Estimates from a network trained on simulations for possibly hypothetical materials (not calculations).

At the ML model of the study of a defect (r²SCAN+rVV10, against HSE06's band edges, with one trapped carrier's self-interaction removed) level, a Sb_Se center in orthorhombic BaSeI (Immm) (remark: further charges may be stable) shows a defect formation energy for a midgap Fermi level, minimized over the allowed atomic chemical potentials of 2.61 eV.
At the ML-r²SCAN with HSE06 band edges level, a Mg_V center in monoclinic Mg2V2O7 (C2/c) (growth conditions most conducive to defect formation) (remark: further charges may be stable) shows a formation energy for E_F in the middle of the band gap of 4.93 eV.
According to an ML model of the study of a defect (r²SCAN+rVV10, against HSE06's band edges), a Li_i center in trigonal MgZn2Te2Se (P3m1) (remark: further charges may be stable) has a defect formation energy for a midgap Fermi level, minimized over the allowed atomic chemical potentials of 0.49 eV.
According to ML-r²SCAN with HSE06 band edges, a H_O center in monoclinic Y2Mo4O15 (P21/c) (growth conditions most conducive to defect formation) (remark: further charges may be stable) has a formation energy for E_F in the middle of the band gap of 0.78 eV.
At the ML-r²SCAN+rVV10 with HSE06 band edges level, an O_i center in tetragonal GeO (P4/nmm) (growth conditions most conducive to defect formation) (remark: further charges may be stable) shows a formation energy for E_F in the middle of the band gap of 1.21 eV.
At the ML-r²SCAN with HSE06 band edges level, a N_O center in rhombohedral Sr6CaZr(BO3)6 (R-3) (growth conditions most conducive to defect formation) (remark: further charges may be stable) shows a formation energy for E_F in the middle of the band gap of 1.73 eV.
At the ML-r²SCAN+rVV10 with HSE06 band edges level, a V_Se center in monoclinic BaGa2Se4 (Cc) (growth conditions most conducive to defect formation) (remark: further charges may be stable) shows a formation energy for E_F in the middle of the band gap of 1.50 eV.
At the ML-r²SCAN+rVV10 with HSE06 band edges level, Tm on Hg's site in Cu2HgSiTe4 (I-42m) (in the growth that favours it most) (remark: further charges may be stable) shows a formation energy for E_F in the middle of the band gap of 1.65 eV.